Surrogate-model predictions

Q: What does ML-estimated HSE06 give for a Co_i interstitial paired with a K interstitial in 3C-SiC?
A: The binding energy of the neutral pair is -0.22 eV.

Q: What does estimated HSE06 give for the Be_Si-O_N pair in β-Si3N4 in P63/m?
A: The pair binding energy (Be_Si(-2) + O_N(-1) → Be_Si–O_N(-3)) is -0.77 eV.

Task: estimate the estimated HSE06 result for the P vacancy beside Mg substituting for Ga in zinc-blende GaP in F-43m.
Answer: binding energy associated with Mg_Ga(-1) + v_P(+1) → Mg_Ga–v_P(0) 0.99 eV

Task: estimate the ML-predicted HSE06 result for Ca on Ge's site next to Zn on Ge's site in germanium.
Answer: binding energy (positive if they attract) (Ca_Ge(0) + Zn_Ge(-2) → Ca_Ge–Zn_Ge(-2)) 0.69 eV

Task: estimate the surrogate HSE06 result for a Hf_i interstitial beside substitutional Al on the Hf sublattice in polar orthorhombic HfO2.
Answer: pair binding energy (Al_Hf(-1) + Hf_i(-3) → Al_Hf–Hf_i(-4)) 0.25 eV

Task: estimate the estimated HSE06 result for W in place of one Ga atom paired with the As vacancy in zinc-blende GaAs.
Answer: binding energy (Fermi level at mid-gap) 1.25 eV

Task: estimate the ML-estimated HSE06 result for the Ga_In substitutional defect in the first coordination shell of one Ni atom in an interstitial position in zinc-blende InP.
Answer: binding energy when E_F lies at the conduction band's bottom 0.15 eV

Q: What does estimated HSE06 give for the nearest-neighbour pair of Sn at a site normally held by Al and the O interstitial in α-Al2O3 in R-3c?
A: The binding energy, neutral complex from neutral partners is 2.04 eV.

Task: estimate the surrogate HSE06 result for the nearest-neighbour configuration of Sn at a site normally held by Zn and the Hf-on-In substitution in InGaZnO4 in P2/m (an ordered alloy).
Answer: binding energy (attraction positive) for Hf_In(+1) + Sn_Zn(+1) + e⁻ → Hf_In–Sn_Zn(+1) -0.18 eV

Q: What does ML-HSE06 give for a nearest-neighbor pair of Sr in place of one Be atom and Ca on the Be site in wurtzite BeO?
A: The binding energy of the complex formed via Ca_Be(0) + Sr_Be(0) → Ca_Be–Sr_Be(0) is 0.28 eV.

Q: What does ML-HSE06 give for a complex of Mn on the La site and a vacant O site in rhombohedral perovskite LaAlO3?
A: The energy lowering upon pairing, Mn_La(-2) + v_O(0) → Mn_La–v_O(-2) is 0.52 eV.

Task: estimate the estimated HSE06 result for a complex of the C vacancy and one Cl atom in an interstitial position at nearest-neighbour separation in cubic diamond (C).
Answer: fixed-charge binding energy (q = +1) 6.38 eV